Machine-learning estimates, not calculations

baddeleyite-type HfO2, single Li interstitial and the H interstitial side by side by estimated HSE06 (remark: shallow levels aren't counted) -> transition level above valence band (+2/0) 3.71 eV
4H-SiC (P63mc), one Ti atom in place of a host C atom paired with the P_C substitutional defect at nearest-neighbour distance by estimated HSE06 -> binding energy in the neutral charge state 0.46 eV